Approximate values from a learned model for materials that may not exist (not simulated directly).

scandium vanadate in Cmcm, F incorporated on the O sublattice; ML-HSE06 (remark: further charges may be stable); (1-/0) charge transition level above the VBM: 4.51 eV
CCdTS in I-42m, P incorporated on the S sublattice; ML-DD-RSH-CAM (remark: further charges may be stable); (1-/0) charge transition level above the VBM: 1.13 eV
Sr2Zn2As3 in C2/m, B incorporated on the As sublattice; ML-HSE06 (remark: further charges may be stable); (1-/0) charge transition level above the VBM: 0.18 eV
calcium pyrotantalate in C2/m, N incorporated on the O sublattice; ML-HSE06 (remark: further charges may be stable); (1-/0) charge transition level above the VBM: 2.33 eV
Li4MoWO8 in P21/c, Ta incorporated on the Mo sublattice; ML-r²SCAN with HSE06 band edges (remark: further charges may be stable); (1-/0) charge transition level above the VBM: 1.54 eV
Ba2Y2O5 in C2/m, As incorporated on the O sublattice; ML-r²SCAN with HSE06 band edges (remark: further charges may be stable); (1-/0) charge transition level above the VBM: 2.36 eV
calcium selenide in Fm-3m, K incorporated on the Ca sublattice; ML-HSE06 (remark: further charges may be stable); (1-/0) charge transition level above the VBM: 0.10 eV
bismuth(III) telluride in R-3m, Pb incorporated on the Bi sublattice; ML-r²SCAN+rVV10 with HSE06 band edges (remark: further charges may be stable); (1-/0) charge transition level above the VBM: 0.00 eV
Sr6CaZr(BO3)6 in R-3, Al on Zr's site; ML-r²SCAN with HSE06 band edges (remark: further charges may be stable); (1-/0) charge transition level above the VBM: 1.51 eV
Ba5Ge3O11 in P-1, interstitial O; ML-r²SCAN with HSE06 band edges (remark: further charges may be stable); (1-/0) charge transition level above the VBM: 2.37 eV
Bi2Te2Se in R-3m, Pd on Bi's site; ML-r²SCAN+rVV10 with HSE06 band edges (remark: further charges may be stable); (1-/0) charge transition level above the VBM: 0.21 eV
ordered Mg0.5Zn0.5S in P-4m2, Li incorporated on the Zn sublattice; ML-r²SCAN with HSE06 band edges (remark: further charges may be stable); (1-/0) charge transition level above the VBM: 0.78 eV
ordered Mg0.5Hg0.5Te in I-42d, vacant Te site; ML-r²SCAN+rVV10 with HSE06 band edges (remark: further charges may be stable); (1-/0) charge transition level above the VBM: 1.41 eV
NbSeCl3 in P2/c, S incorporated on the Cl sublattice; ML-r²SCAN+rVV10 with HSE06 band edges (remark: further charges may be stable); (1-/0) charge transition level above the VBM: 0.90 eV
Sb2O5 in C2/m, Sb vacancy; ML-r²SCAN with HSE06 band edges (remark: further charges may be stable); (1-/0) charge transition level above the VBM: 1.82 eV
CeThO4 in P63mc, vacant O site; ML-r²SCAN with HSE06 band edges (remark: further charges may be stable); (1-/0) charge transition level above the VBM: 3.26 eV
Cu2HgSiTe3S in Cm, Au on Si's site; ML-r²SCAN with HSE06 band edges (remark: further charges may be stable); (1-/0) charge transition level above the VBM: 0.16 eV
ordered Cd0.5Zn0.5S2 in P21/c, vacant Cd site; ML-r²SCAN+rVV10 with HSE06 band edges (remark: further charges may be stable); (1-/0) charge transition level above the VBM: 0.24 eV
Ag2BeGeS4 in I-4, N incorporated on the S sublattice; ML-r²SCAN with HSE06 band edges (remark: further charges may be stable); (1-/0) charge transition level above the VBM: 0.57 eV
Cd2SeS in P3m1, S on Cd's site; ML-HSE06 (remark: further charges may be stable); (1-/0) charge transition level above the VBM: 1.38 eV
LaSc3O6 in P21/m, Ni incorporated on the La sublattice; ML-DD-RSH-CAM (remark: further charges may be stable); (1-/0) charge transition level above the VBM: 1.35 eV
lanthanum niobate in I41/a, Eu incorporated on the La sublattice; ML-r²SCAN with HSE06 band edges (remark: further charges may be stable); (1-/0) charge transition level above the VBM: 3.70 eV
Ra3ZnSiAs25P in C2/m, As vacancy; ML-DD-RSH-CAM (remark: further charges may be stable); (1-/0) charge transition level above the VBM: 0.72 eV